{"formula": "orthorhombic RbAgUSe₃", "sg": "Cmcm, no. 63", "xc": "ML-r²SCAN+rVV10", "electron band mass [mₑ]": 4.2}
{"formula": "YScPt4Ga2", "sg": "P-6m2", "xc": "ML-r²SCAN", "plasma energy [eV]": 4.76}
{"formula": "In₀.₈₇₅Ga₀.₁₂₅As–In₀.₂₅Al₀.₇₅Sb heterointerface, strained to In₀.₂₅Al₀.₇₅Sb (110)", "xc": "ML-HSE06 + SOC", "remark": "this method failed a lab check", "Ev(In₀.₈₇₅Ga₀.₁₂₅As) - Ev(In₀.₂₅Al₀.₇₅Sb) [eV]": -0.14}
{"formula": "monoclinic Tl₂MoO₆", "sg": "P2₁/c, no. 14", "xc": "ML-HSE", "estimated band gap [eV]": 2.25}
{"formula": "orthorhombic CoAl₅Te₃O₁₈", "sg": "Cmm2, no. 35", "xc": "ML-G₀W₀@HSE06 with spin-orbit coupling", "estimated band gap [eV]": 4.44}
{"formula": "La4SiBi2Te", "sg": "I-4m2", "xc": "ML-r²SCAN+rVV10", "plasma energy [eV]": 1.14}
{"formula": "C5H8Cu2N4", "sg": "P-1", "xc": "ML-r²SCAN+rVV10", "estimated band gap [eV]": 2.58}
{"formula": "monoclinic Ca₂CuMoO₆", "sg": "P2₁/c, no. 14", "xc": "ML-r²SCAN+U", "electron band mass [mₑ]": 2.46}
{"formula": "orthorhombic GeO₂", "sg": "Pbcn, no. 60", "case": "Cl-on-O substitution (ClO)", "xc": "ML-DD-RSH-CAM", "remark": "further charges may be stable", "charge-state transition level (0/+1) referenced to the VBM [eV]": 5.11}
{"formula": "Pm-3m TiIr3(100) on Fm-3m RbBr(100)", "xc": "ML-r²SCAN+rVV10", "remark": "this method failed a lab check", "work per unit area to separate the interface into two free surfaces [J/m^2]": 0.61}
{"formula": "GaAs₀.₃₇₅P₀.₆₂₅–In₀.₀₆₂₅Al₀.₉₃₇₅As heterointerface, strained to Si₀.₇₅Ge₀.₂₅ (001)", "xc": "ML-HSE06 + SOC", "remark": "this method failed a lab check", "Ec(In₀.₀₆₂₅Al₀.₉₃₇₅As) - Ec(GaAs₀.₃₇₅P₀.₆₂₅) [eV]": -0.26}
{"formula": "monoclinic K₃La₂AcTe₆", "sg": "P2₁, no. 4", "xc": "ML-r²SCAN+rVV10", "lattice contribution to the thermal conductivity at 300 K (directional average, single isotope per element, r2SCAN + BTE) [W/(m K)]": 1.32}